Surrogate-model predictions

film of zinc (0001) on PdCoO2 (01−12)
functional: ML-estimated r2SCAN+rVV10
remark: this method has passed no lab check, and failed one on pairs that react
W_sep: 1.41 J/m^2

tetrapalladium sulfide (110)/RbLaS2 (0001) stack
functional: ML-estimated r2SCAN+rVV10
remark: this method failed a lab check: work of separation
W_sep: 0.47 J/m^2

dimolybdenum nitride (100)/CaCd2As2 (0001) stack
functional: ML-estimated r2SCAN+rVV10
remark: this method failed a lab check: work of separation
W_sep: 1.4 J/m^2

indium monoselenide (0001) [P6_3/mmc]/bismuth oxytelluride (101) stack
functional: ML-estimated r2SCAN+rVV10
W_sep: 0.3 J/m^2

TaIr3 (111)/platinum tetrafluoride (010) stack
functional: ML-estimated r2SCAN+rVV10
remark: this method failed a lab check: work of separation
W_sep: 3.34 J/m^2

I4/mmm K2HgO2(110) on R-3m MgCN2(01-12)
functional: ML-estimated r2SCAN+rVV10
W_sep: 0.51 J/m^2

Fm-3m NdSb(100) on P42/mnm IrO2(101)
functional: ML-estimated r2SCAN+rVV10
W_sep: 2.5 J/m^2

Pt3Sn(111) on TiSi2(111) (C54 structure)
functional: ML-estimated r2SCAN+rVV10
remark: this method has passed no lab check, and failed one on pairs that react
W_sep: 3.03 J/m^2

neodymium scandate (100)/lanthanum chromite (100) stack
functional: ML-estimated r2SCAN+rVV10
W_sep: 3.22 J/m^2

La2BiO2 (103)/tin selenide (100) [Pnma] stack
functional: ML-estimated r2SCAN+rVV10
remark: this method failed a lab check: work of separation
W_sep: 0.73 J/m^2

Pm-3m HfRu(110) on F-43m CuI(110)
functional: ML-estimated r2SCAN+rVV10
remark: this method failed a lab check: work of separation
W_sep: 1.53 J/m^2

Ti2InN (0001)/indium monotelluride (100) stack
functional: ML-estimated r2SCAN+rVV10
W_sep: 2.8 J/m^2

iron (110)/Mo3B2 (100) stack
functional: ML-estimated r2SCAN+rVV10
W_sep: 4.89 J/m^2

zirconium tritelluride (001)/trititanium aluminide (0001) stack
functional: ML-estimated r2SCAN+rVV10
W_sep: 1.76 J/m^2

rhodium monotelluride (10-11)/dicalcium silicate (100) stack
functional: ML-estimated r2SCAN+rVV10
remark: this method failed a lab check: work of separation
W_sep: 0.57 J/m^2

YMg (100)/cobalt monosilicide (100) stack
functional: ML-estimated r2SCAN+rVV10
W_sep: 3.07 J/m^2

LaMg (100)/Ti2InN (0001) stack
functional: ML-estimated r2SCAN+rVV10
W_sep: 2.38 J/m^2

ditantalum nitride (0001)/hafnium ditelluride (0001) stack
functional: ML-estimated r2SCAN+rVV10
W_sep: 1.57 J/m^2

LaMg (110)/vanadium aluminum carbide (0001) stack
functional: ML-estimated r2SCAN+rVV10
W_sep: 2.86 J/m^2

beryllium (0001)/Nb3Se4 (11-20) stack
functional: ML-estimated r2SCAN+rVV10
W_sep: 0.85 J/m^2

magnesium antimonate (001)/AgLaOS (001) stack
functional: ML-estimated r2SCAN+rVV10
W_sep: 1.04 J/m^2

film of cobalt aluminide (110) on diniobium carbide (0001)
functional: ML-estimated r2SCAN+rVV10
remark: this method has passed no lab check, and failed one on pairs that react
W_sep: 4.81 J/m^2

vanadium (100)/RbTmS2 (10-14) stack
functional: ML-estimated r2SCAN+rVV10
remark: this method failed a lab check: work of separation
W_sep: 1.59 J/m^2

strontium metaniobate (010)/BaB2Se6 (001) stack
functional: ML-estimated r2SCAN+rVV10
W_sep: 0.42 J/m^2

copper (111)/cadmium telluride (111)B stack
functional: ML-estimated r2SCAN+rVV10
remark: this method failed a lab check: work of separation
W_sep: 1.42 J/m^2

Fm-3m Co2MnGa(100) on P42/mnm MgF2(100)
functional: ML-estimated r2SCAN+rVV10
remark: this method failed a lab check: work of separation
W_sep: 0.62 J/m^2

Co2MnAl (111)/hafnium diboride (11-20) stack
functional: ML-estimated r2SCAN+rVV10
W_sep: 4.7 J/m^2

cobalt monosilicide (110)/titanium monoboride (001) stack
functional: ML-estimated r2SCAN+rVV10
W_sep: 4.44 J/m^2

protactinium (110)/AlInAs2 (112) [zincblende (110)] stack
functional: ML-estimated r2SCAN+rVV10
remark: this method failed a lab check: work of separation
W_sep: 2.15 J/m^2

zirconium dihydride (101)/cadmium diphosphide (100) stack
functional: ML-estimated r2SCAN+rVV10
remark: this method failed a lab check: work of separation
W_sep: 1.06 J/m^2

Ti3B4 (001)/Zr3AlN (021) stack
functional: ML-estimated r2SCAN+rVV10
W_sep: 3.18 J/m^2

BaCu2S2 (100)/cadmium fluoride (110) stack
functional: ML-estimated r2SCAN+rVV10
W_sep: 1.46 J/m^2